Values estimated by a neural network for known or invented materials (not calculations):

ML-r2SCAN+rVV10 gives a neutral vacant Te site (Va(Te)) in AgHg2TlTe4 (#121) (Te-rich) a formation energy of 1.39 eV.